Calculated results with some random noise added

Calculations on C on O's site next to Ca on Zr's site in monoclinic ZrO2 [P21/c] with approximate HSE06 (remark: the host may rearrange around C_O–Ca_Zr(+1)) yield a transition level above valence band (+1/-1) of 2.69 eV.